| crystal | space group | system | functional | remark | result |
|---|---|---|---|---|---|
| CaHfO3/YScO3 interface, coherently strained to (001)-oriented LSAT | - | - | an ML model of a dielectric-dependent hybrid with spin–orbit coupling | this method failed a lab check | conduction band offset of YScO3 with respect to CaHfO3 0.58 eV |
| Na2MgSi5O12 | P2/c | Dy on Na's site, in the growth that favours it most | ML-r2SCAN with HSE06 band edges | further charges may be stable | defect formation energy at mid-gap 0.47 eV |